amorphous Sb31As10Se52S7 | ML-r2SCAN+D3 (remark: a learned potential made the glass) | E_form -0.14 eV/atom
glassy Si0.65Ta0.35O1.664N0.341 | ML-r²SCAN (remark: a learned potential made the glass) | E_form -2.53 eV/atom
amorphous Ga51Ta49 oxynitride with 40% N | ML-r²SCAN (remark: a learned potential made the glass) | E_form -1.90 eV/atom
glassy 64.9SiO2-26.4Al2O3-8.8La2O3 (mol%) | ML-r²SCAN (remark: a learned potential made the glass) | E_form -3.11 eV/atom
glassy Si46Se36Te18 | ML-r2SCAN+D3 (remark: a learned potential made the glass) | E_form -0.20 eV/atom
amorphous Al45Si39Sn16 oxynitride with 23% N | ML-r²SCAN (remark: a learned potential made the glass) | E_form -2.37 eV/atom
glassy Si0.7Sc0.14Ti0.08Ta0.08O1.36N0.406 | ML-r²SCAN (remark: a learned potential made the glass) | E_form -2.53 eV/atom
amorphous As83Ta17 oxynitride with 13% N | ML-r²SCAN (remark: a learned potential made the glass) | E_form -1.86 eV/atom
glassy Si0.46Ti0.34Y0.2O1.761N0.093 | ML-r²SCAN (remark: a learned potential made the glass) | E_form -3.03 eV/atom
amorphous Mg62Si32Al6 oxide | ML-r²SCAN (remark: a learned potential made the glass) | E_form -2.93 eV/atom
amorphous As57Y43 oxynitride with 30% N | ML-r²SCAN (remark: a learned potential made the glass) | E_form -2.20 eV/atom
glassy Ge36Te42Se22 | ML-r2SCAN+D3 (remark: a learned potential made the glass) | E_form -0.02 eV/atom
glassy Si0.71Sr0.26Ti0.03O1.119N0.414 | ML-r²SCAN (remark: a learned potential made the glass) | E_form -2.50 eV/atom
amorphous Ge19As27Si21Te22Se11 | ML-r2SCAN+D3 (remark: a learned potential made the glass) | E_form 0.02 eV/atom
glassy 64Al2O3-24.6SiO2-11.4La2O3 (mol%) | ML-r²SCAN (remark: a learned potential made the glass) | E_form -3.19 eV/atom
glassy Se31As13Ga3Te36S17 | ML-r2SCAN+D3 (remark: a learned potential made the glass) | E_form 0.00 eV/atom